Machine-learning estimates, not calculations

Si (Fd-3m), nickel migration by the interstitial mechanism, diamond-cubic, charge +2 by ML-predicted r2SCAN -> long-range migration barrier 0.53 eV
rutile GeO2, Ga_int in charge state +3 by ML-predicted r2SCAN -> long-range migration barrier 0.22 eV